ML estimates (not calculations)

Crystal & Symmetry & Method & Luminous transmittance of a 10 nm thick film [%] \\
\hline
La2AlSi2 & P4/mbm, No. 127 & ML-DFT (r2SCAN) & 18.9 \\